Surrogate-model predictions

{"compound": "α-alumina", "space_group": "R-3c, #167", "system": "Li–H defect pair (Li_Al–H_i)", "method": "ML-estimated HSE06", "remark": "shallow levels aren't counted", "transition level below conduction band (+2/+1) [eV]": 7.81}